Machine-learning estimates for real and hypothetical materials (not first-principles results).

ML-DFT (r2SCAN) predicts that the AlGaAs$_{2}$ (001)–PtSb interface has an interfacial energy per unit area (γ$_{int}$) of 0.64 J/m². ML-DFT (r2SCAN) predicts that the BP (110)–Ir interface has an interfacial energy per unit area (γ$_{int}$) of 1.26 J/m². ML-DFT (r2SCAN) predicts that V2C on 6H-SiC(000-1) has an interfacial energy per unit area (γ$_{int}$) of 2.72 J/m². ML-DFT (r2SCAN) gives the BeTe (001)–LaSn$_{3}$ interface an interfacial energy per unit area (γ$_{int}$) of -0.35 J/m².